Surrogate-model predictions

At the ML-predicted r2SCAN+rVV10 level, HfTe5(021) [Cmcm]/Ti2GaC(0001) [P6_3/mmc] shows an ideal work of separation of 3.09 J/m².
At the ML-predicted r2SCAN+rVV10 level, the interface between Rh(001) and rutile-structured MgF2(100) (remark: this method failed a lab check: a work of adhesion's change between two substrates) shows an ideal work of separation of 0.56 J/m².